Machine-learning estimates, not calculations

ZrSiSe (001)/MgSiAs2 (001) interface by surrogate r2SCAN+rVV10 (remark: this method failed a lab check: work of separation) => W_sep 0.5 J m-2
Ba3P4 (110)/BiCuS2 (001) interface by surrogate r2SCAN+rVV10 => W_sep 0.92 J m-2
Cu3Al (100)/SiO2 (101) [I-42d] interface by surrogate r2SCAN+rVV10 (remark: this method failed a lab check: work of separation) => W_sep 1.81 J m-2
AgScO2 (01-12)/RbCl (100) interface by surrogate r2SCAN+rVV10 => W_sep 0.46 J m-2
SmSF (001)/Bi2S3 (100) interface by surrogate r2SCAN+rVV10 => W_sep 0.42 J m-2
PtSb (10-11)/KPrTe2 (0001) interface by surrogate r2SCAN+rVV10 (remark: this method failed a lab check: work of separation) => W_sep 0.48 J m-2
I4/mmm CaO2(001) on P213 OsSi(110) by surrogate r2SCAN+rVV10 => W_sep 4.46 J m-2
TbZn (111)/Pm (0001) interface by surrogate r2SCAN+rVV10 => W_sep 2.28 J m-2